# A fitted model's guesses for known or invented materials

ML-r2SCAN with HSE06 band edges gives iodine incorporated on the nitrogen sublattice (I(N)) in triclinic Hf2 N2 O1 (P1) (remark: further charges may be stable) a (+1/0) donor level above the valence band of 2.98 eV. ML-r2SCAN meta-GGA gives a-ZrO2 with an Os3Zr overlayer (remark: a learned potential made the glass; this method failed a lab check) an effective work function of 4.09 eV. ML-r2SCAN+rVV10 predicts that a neutral missing yttrium atom (v(Y)) in monoclinic Cs2 Np1 Se6 Y2 (C2/m) (Y-rich limit) has a defect formation enthalpy ΔH_f of 8.56 eV. ML-r2SCAN+rVV10 predicts that Cu3GeO4 (P2/m) has a formation energy from the elements of -1.06 eV/atom.